These calculated values have been blurred a little, so none is exact

m-HfO2, copper–aluminum defect pair (Cu_i–Al_Hf) by approximate HSE06 hybrid DFT -> binding energy Eb (Al_Hf^-1 + Cu_i^+2 → (Al_Hf–Cu_i)^+1, positive means attraction) 1.69 eV
alpha-quartz SiO2 (P3221), Al on Si's site next to interstitial F by approximate HSE06 hybrid DFT (remark: Al_Si–F_i can rearrange into a lower defect; F_i can rearrange into a lower defect) -> binding energy Eb (Al_Si^-1 + F_i^0 → (Al_Si–F_i)^-1, positive means attraction) 0.21 eV